Machine-learning estimates, not calculations

* α-Al2O3, Be on Al's site next to interstitial Cr: surrogate HSE06 complex binding energy, Be_Al(0) + Cr_i(+3) → Be_Al–Cr_i(+3) 1.46 eV
* monoclinic HfO2 in P21/c, C at an interstitial site and an interstitial Li atom on neighbouring sites: ML-HSE06 binding energy (positive if they attract) (C_i(+1) + Li_i(+1) → C_i–Li_i(+2)) -0.01 eV